Task: estimate the ML-r2SCAN with HSE06's shift result for amorphous Te50Bi38Hf12 oxide (remark: a learned potential made the glass; this method failed a lab check).
Answer: predicted band gap energy by the Tauc method 3.58 eV

Q: What does ML-HSE give for Li3MnBi3O7 (space group R3m)?
A: The ΔEf is -1.49 eV atom⁻¹.

Q: What does ML-GGA-PBEsol give for Co3Si4 (space group Pnma)?
A: The electrical resistivity at 300 K is 25.6 μΩ-cm.

Q: What does ML-HSE give for Ge replacing As in PtAs2 (space group Pa-3) (remark: further charges may be stable)?
A: The transition level ε(-1/0) measured from the VBM is 0.00 eV.

Q: What does ML-r2SCAN+rVV10 give for the Ba3La3Tl2Zn9Rh2(1 7 0) surface (space group Cmcm)?
A: The surface energy per unit area is 0.91 J/m².

Q: What does ML-r²SCAN give for Cs2RbGa9 (space group I-4m2)?
A: The CBM effective mass is 0.250 m₀.

Task: estimate the ML-r2SCAN with HSE06's shift result for amorphous PO1.048N0.968 (remark: a learned potential made the glass; this method failed a lab check).
Answer: predicted band gap energy by the Tauc method 5.41 eV

Task: estimate the ML-r2SCAN+rVV10 result for Bi6NiW2O13F5 (space group P-1).
Answer: ΔEf -1.96 eV atom⁻¹

Task: estimate the ML-r²SCAN result for Ir6Si5 (space group P21/m).
Answer: modulus of rigidity 96 GPa

Task: estimate the ML-r²SCAN result for Ba5Ag4Cu (space group P4/mmm).
Answer: ħω_p 4.22 eV

Task: estimate the ML-r2SCAN+rVV10 result for the (011) surface of LiFeSe2 (space group P1) (from the bulk band edges).
Answer: ionization energy 5.93 eV

Q: What does ML-r²SCAN give for NbMn on top of a-Al2O3 (remark: a learned potential made the glass)?
A: The unrelaxed Wad is 2.56 J/m².

Task: estimate the ML-r²SCAN result for Ca2Si2Se (space group Pmn21).
Answer: predicted bandgap 0.60 eV

Q: What does ML-r²SCAN give for Sr24Ca7GeO32 (space group R3m)?
A: The bulk modulus is 92 GPa.

Task: estimate the ML-r²SCAN result for the (001) surface of Ba5Sr4In4 (space group I4/m).
Answer: electron work function 2.53 eV

Q: What does ML-r2SCAN+rVV10 give for the Ta2ZrS4 bilayer (remark: this method failed a lab check)?
A: The work of separation W_sep is 0.391 J/m².

Task: estimate the ML-r2SCAN+rVV10 result for Pb(111) on N-ended Ti3AlN(111) (antiperovskite structure) (remark: this method failed a lab check).
Answer: W_sep 1.33 J/m²

Q: What does ML-r²SCAN give for amorphous Zr70Cu11P19 (remark: a learned potential made the glass)?
A: The energy of formation from the elements is -0.54 eV atom⁻¹.

Q: What does ML-r²SCAN give for Ca2Au3Ge (space group Pmm2)?
A: The ΔEf is -0.74 eV atom⁻¹.

Task: estimate the ML-r²SCAN result for a neutral Ti vacancy in TiSiO4 (space group I41/a) (Ti-rich).
Answer: defect formation enthalpy ΔHf 14.98 eV

Task: estimate the ML-r²SCAN result for KLu2Sc7O14 (space group P4/mmm).
Answer: ε(0) 17.1

Task: estimate the ML-r²SCAN result for Mg5ZnAs (space group P4/mmm).
Answer: electrical resistivity at 300 K 14.6 μΩ-cm

Q: What does ML-HSE give for Hf3Mg2ZnCr3N12 (space group Cmc21)?
A: The predicted bandgap is 1.39 eV.

Q: What does ML-r2SCAN+rVV10 give for (NO)(AsF6) (space group P3m1)?
A: The ΔEf is -1.74 eV atom⁻¹.

Q: What does ML-r²SCAN give for crystalline Hf3TaN4 on top of a-ZrO2 (remark: a learned potential made the glass)?
A: The unrelaxed Wad is 1.61 J/m².

Q: What does ML-HSE06 with spin–orbit coupling give for the In0.5Al0.5As0.5Sb0.5–AlAs1−xSbx (x = 0.875) heterointerface (substrate: GaSb(001)) (remark: this method failed a lab check)?
A: The electron barrier from In0.5Al0.5As0.5Sb0.5 into AlAs0.125Sb0.875 is 0.47 eV.

Task: estimate the ML-r2SCAN+rVV10 result for Fr3Na8Ag9Hg2As8 (space group C2).
Answer: CBM effective mass 0.249 m₀

Task: estimate the ML-HSE06 with spin–orbit coupling result for the AlxGa1−xN (x = 0.25)–Mg0.1875Cd0.125Zn0.6875O heterointerface (substrate: AlN(10−10)) (remark: this method failed a lab check).
Answer: electron barrier from Al0.25Ga0.75N into Mg0.1875Cd0.125Zn0.6875O -0.78 eV

Q: What does ML-RPBE give for the (011) surface of SrCaAu2As2 (space group Pmma)?
A: The RPBE Ead(OH) is -0.82 eV.

Task: estimate the ML-r2SCAN+U result for ZnMoF5 (space group P21/c).
Answer: ΔEf -2.68 eV atom⁻¹

Q: What does ML-r2SCAN with hybrid band edges give for amorphous Si0.8Sc0.2O1.16N0.5 on monolayer WSe2 (remark: a learned potential made the glass; this method failed a lab check)?
A: The conduction-edge offset (Si0.8Sc0.2O1.16N0.5 relative to WSe2) is 1.73 eV.

Task: estimate the ML-r2SCAN+rVV10 with HSE06 band edges result for MgSc2S4(100) on WSe2(0001).
Answer: hole barrier from MgSc2S4 into WSe2 -1.97 eV